Surrogate-model predictions

formula	functional	remark	W_sep [J m⁻²]
cubic PbTe(100)/trigonal SrMg2Bi2(10-11) stack	ML-r²SCAN+rVV10	-	0.65
rhombohedral Bi2Se3(0001)/zircon-type CaCrO4(101) stack	ML-r²SCAN+rVV10	-	0.29
body-centered cubic Ta(110)/tetragonal PbTiO3(100) stack	ML-r²SCAN+rVV10	this method failed a lab check: work of separation	2.61
Pt(111) on MgCO3(10−14) (calcite structure)	ML-r²SCAN+rVV10	this method failed a lab check: a work of adhesion's change between two substrates	0.57
tetragonal TaRu(101)/3C-Ag(100) stack	ML-r²SCAN+rVV10	-	2.85
tetragonal YSi2(001)/tetragonal InGaP2(112) [zincblende (110)] stack	ML-r²SCAN+rVV10	this method failed a lab check: work of separation	0.94
cubic Laves phase YRh2(111)/α-Ti3SiC2(0001) stack	ML-r²SCAN+rVV10	-	4.57
cubic LaMg(100)/tetragonal KAlF4(001) stack	ML-r²SCAN+rVV10	this method failed a lab check: work of separation	0.12
fcc Cu(110)/orthorhombic ZrSi(001) stack	ML-r²SCAN+rVV10	-	3.15
β-TeO3(01-12)/hexagonal AlN(11-20) stack	ML-r²SCAN+rVV10	-	3.29
Pm-3m FeNi3(111) on R-3m KNdTe2(10-11)	ML-r²SCAN+rVV10	this method failed a lab check: work of separation	1.12
rhombohedral RbTmO2(10-14)/monoclinic Cu2GeS3(010) stack	ML-r²SCAN+rVV10	-	0.82
Mo(110) on top of YB2(10−11) (aluminium diboride type)	ML-r²SCAN+rVV10	this method has passed no lab check, and failed one on pairs that react	3.45
CrB-type NiB(010)/monoclinic Ni3Sn4(001) stack	ML-r²SCAN+rVV10	-	2.67
Pm-3m PdCu3(111) on P-3m1 Ba5Nb4O15(0001)	ML-r²SCAN+rVV10	this method failed a lab check: work of separation	0.7
monoclinic ScTaO4(110)/rhombohedral Ca2AsI(10-14) stack	ML-r²SCAN+rVV10	-	0.88